# Learned estimates of DFT results for known or invented materials (not first-principles results)

formula	space group	method	result
Ce2Ni2Mg	P4/mbm, tetragonal	ML-r²SCAN	unscreened plasma frequency ω_p from the r²SCAN functional 2.44 eV
Na2CdSn	P6_3/mmc, hexagonal	ML-r²SCAN	plasma energy 1.25 eV
ZrTa5Al	P4/mmm, tetragonal	ML-r²SCAN	plasma energy 4.65 eV
MnPd6Ag	P4/mmm, tetragonal	ML-r²SCAN	plasma energy 5.08 eV
HfMgGe6Pd3Pt6	Pmmm, orthorhombic	ML-r²SCAN	plasma energy 3.81 eV
Ba3Sn2In4	C2/m	ML-r²SCAN	plasma energy 1.83 eV
Sn2Zn	P4/nmm, tetragonal	ML-r²SCAN	plasma energy 8.46 eV
Y3RhPt2InSn2	Amm2, orthorhombic	ML-r²SCAN	plasma energy 3.58 eV
Ag2GaAl	Pmm2, orthorhombic	ML-r²SCAN	plasma energy 7.28 eV
SrMgCu8SnAu	P1, triclinic	ML-r²SCAN	plasma energy 4.32 eV
ScZrAuIn	P4mm, tetragonal	ML-r²SCAN	plasma energy 3.99 eV
Sm2FeIr3	R-3m	ML-r²SCAN	plasma energy 3.05 eV
La4CoPd	Pmm2, orthorhombic	ML-r²SCAN	plasma energy 2.28 eV
Y11Cu2SbTe6	Amm2, orthorhombic	ML-r2SCAN, from the Fermi surface	mean free-carrier plasma frequency ω_pl 2.22 eV
TiZnSnAu	P4mm, tetragonal	ML-r²SCAN	plasma energy 4.16 eV
Ca8LaPd6	R-3, rhombohedral	ML-r²SCAN	plasma energy 2.59 eV
ScSrNi2	Amm2, orthorhombic	ML-r²SCAN	plasma energy 3.45 eV
FeRu6P4	I4/mmm	ML-r²SCAN	plasma energy 3.25 eV
CaB	Pnma, orthorhombic	ML-r²SCAN	plasma energy 3.15 eV
Ba2BiSb2	Immm, orthorhombic	ML-r2SCAN+rVV10	plasma energy 3.82 eV
Mn3Sn2	R-3m, rhombohedral	ML-r²SCAN	plasma energy 2.41 eV
Mg2ZrSn	P4/mmm, tetragonal	ML-r²SCAN	plasma energy 4.15 eV
Ti6Ir2O	C2/m	ML-r²SCAN	plasma energy 3.00 eV
ZrZn6Cu6Pt3	I-4m2, tetragonal	ML-r²SCAN	plasma energy 4.10 eV